Machine-learning estimates, not calculations

According to surrogate HSE06, Sb on C's site next to a vacancy of Si in 4H-SiC (space group P63mc) has a binding energy (isolated defects minus complex) for Fermi energy at the conduction band edge of 4.65 eV. At the surrogate HSE06 level, La on Hf's site next to P on Hf's site in HfO2 (space group Pca21) shows a binding energy (isolated defects minus complex) for La_Hf^{+} + P_Hf^{+} → (La_Hf–P_Hf)^{2+} of 0.76 eV. According to estimated HSE06, Y on Zr's site next to Zn on Zr's site in HfZrO4 (space group Pc) (an ordered alloy) has a binding energy (isolated defects minus complex) for Y_Zr^{-} + Zn_Zr^{0} → (Y_Zr–Zn_Zr)^{-} of 0.55 eV. At the surrogate HSE06 level, Cu on Si's site next to a vacancy of O in α-quartz SiO2 (space group P3221) shows a binding energy (isolated defects minus complex) for Cu_Si^{2-} + V_O^{0} → (Cu_Si–V_O)^{2-} of 2.71 eV. At the estimated HSE06 level, a tellurium–molybdenum defect pair (Te_O–Mo_Zr) in monoclinic zirconia shows a binding energy (isolated defects minus complex) for Mo_Zr^{2+} + Te_O^{4+} → (Mo_Zr–Te_O)^{6+} of -1.13 eV. According to ML-predicted HSE06, a cobalt–gallium defect pair (Co_i–Ga_Al) in α-alumina (space group No. 167) has a binding energy (isolated defects minus complex) for Ga_Al^{0} + Co_i^{3+} → (Ga_Al–Co_i)^{3+} of 0.14 eV.